About these data: all values are estimated by a machine-learned model of the named method and are neither calculated nor measured. Some random noise has been added.

As for the BaGe6/Si(001) interface with the As-on-Si substitution (remark: an idealized interface), the interfacial dopant segregation energy with surrogate r2SCAN comes out at about -1.5 eV.
Property: best-site segregation energy; system: one Sn atom in place of a host Si atom in the interfacial region of Hf/Si(001) (remark: an idealized interface); surrogate r2SCAN value: 0.0 eV.
Within surrogate r2SCAN, the interfacial dopant segregation energy for the CaGe (CrB type)/Si(110) heterointerface hosting substitutional Se on the Si site (remark: an idealized interface) comes to -2.6 eV.
We report the surrogate r2SCAN interfacial segregation energy for one Cl atom in an interstitial position placed at the Pt2Ge-on-Ge(001) interface (remark: an idealized interface) as about -1.0 eV.
